Estimated by a model fitted to DFT

Compound  Space group  System  Functional  Remark  Result
ZnTe  F-43m  Mo occupying one Zn site and substitutional Y on the Zn site side by side  ML-HSE06  -  binding energy associated with Mo_Zn(0) + Y_Zn(+1) → Mo_Zn–Y_Zn(+1) 0.16 eV
CaF2  Fm-3m  Mo migration by the interstitial mechanism, fluorite-type, charge +1  ML-HSE06  -  kinetic barrier to long-range diffusion 1.97 eV
wurtzite BeO  -  Fe on Be's site next to S on O's site  ML-predicted HSE06  -  neutral binding energy 0.65 eV
zinc-blende ZnSe  -  F occupying one Se site and Mo substituting for Zn on neighbouring sites  ML-estimated HSE06  shallow levels aren't counted  energy of the 0/-1 transition above the valence band top 2.28 eV
La2O3  -  I interstitial, q = +3, hexagonal  ML-estimated r2SCAN  -  long-range migration barrier 1.38 eV
α-Al2O3  -  complex of Sc in place of one Al atom and Zr at an Al site  ML-predicted HSE06  shallow levels aren't counted  ε(-1/-2) − E_V 7.62 eV
zinc-blende GaP  -  As_P substitution next to a Fe_i interstitial  ML-HSE06  shallow levels aren't counted  +1/0 level, VBM-referenced 1.13 eV
α-SnO  P4/nmm  Sc on Sn's site next to a vacancy of O  ML-predicted HSE06  shallow levels aren't counted  transition level for +1/-1 relative to the VBM 0.51 eV
monoclinic ZrO2  -  single Sn atom replacing Zr and substitutional Ba on the Zr site side by side  estimated HSE06  -  association energy for Ba_Zr(0) + Sn_Zr(0) → Ba_Zr–Sn_Zr(0) 0.69 eV
β-Ga2O3  -  As on O's site next to interstitial F  estimated HSE06  -  fixed-charge binding energy for As_O(-1) + F_i(-1) → As_O–F_i(-2) -0.02 eV
4H-SiC  P63mc  germanium atom occupying a carbon site beside aluminum in place of one silicon atom  ML-estimated HSE06  shallow levels aren't counted  +1/0 level, VBM-referenced 0.34 eV
YF3  -  diffusing Pd interstitials, q = +2, orthorhombic  estimated HSE06  -  activation energy for migration 1.93 eV